Estimates for ideal, clean interfaces

Task: estimate the ML-predicted r2SCAN+rVV10 result for Fm-3m Pd(100) on Pm-3m LaPd3(100).
Answer: interface separation energy 3.55 J m-2

Q: What does ML-predicted r2SCAN+rVV10 give for a Fe₃Al₂Si₄ (010)/Ge (111) junction (remark: this method failed a lab check: work of separation)?
A: The interface separation energy is 2.14 J m-2.

Q: What does ML-predicted r2SCAN+rVV10 give for a TaP (001)/Ta₄N₅ (100) junction?
A: The interface separation energy is 3.6 J m-2.

Q: What does ML-predicted r2SCAN+rVV10 give for a HfSi₂ (010)/Pb (100) junction?
A: The interface separation energy is 2.06 J m-2.

Task: estimate the ML-predicted r2SCAN+rVV10 result for an Ir (111) coating on FeSi-type CoSi (001) (remark: this method has passed no lab check, and failed one on pairs that react).
Answer: work of interfacial separation per unit area 4.14 J m-2

Task: estimate the ML-predicted r2SCAN+rVV10 result for an InSb (111)A/BaAgP (0001) junction.
Answer: interface separation energy 0.86 J m-2

Q: What does ML-predicted r2SCAN+rVV10 give for a TiTc (110)/KLaTe₂ (011̄2) junction (remark: this method failed a lab check: work of separation)?
A: The interface separation energy is 1.29 J m-2.

Task: estimate the ML-predicted r2SCAN+rVV10 result for a MoSi₂ (001)/Ni₃Sn₄ (100) junction.
Answer: interface separation energy 2.87 J m-2

Q: What does ML-predicted r2SCAN+rVV10 give for a BaHBr (001)/cubic PbTiO₃ (100) junction?
A: The interface separation energy is 0.39 J m-2.

Task: estimate the ML-predicted r2SCAN+rVV10 result for a Ta₅N₆ (0001)/Cu₃Ge (100) junction.
Answer: interface separation energy 2.49 J m-2

Q: What does ML-predicted r2SCAN+rVV10 give for a Li₂Se (110)/CuGaTe₂ (110) junction?
A: The interface separation energy is 0.85 J m-2.

Q: What does ML-predicted r2SCAN+rVV10 give for a Li₃As (0001)/SrZn₂As₂ (0001) junction?
A: The interface separation energy is 1.41 J m-2.

Task: estimate the ML-predicted r2SCAN+rVV10 result for a LaNi₂ (100)/BaGeF₆ (011̄2) junction (remark: this method failed a lab check: work of separation).
Answer: interface separation energy 0.98 J m-2

Q: What does ML-predicted r2SCAN+rVV10 give for a δ-NbN (100)/MnPt (001) junction?
A: The interface separation energy is 2.75 J m-2.

Q: What does ML-predicted r2SCAN+rVV10 give for a ZrB₁₂ (111)/MgAu (111) junction?
A: The interface separation energy is 2.64 J m-2.

Task: estimate the ML-predicted r2SCAN+rVV10 result for Pm-3m ThRh3(100) on Pnma YCuS2(100) (remark: this method failed a lab check: work of separation).
Answer: interface separation energy 2.63 J m-2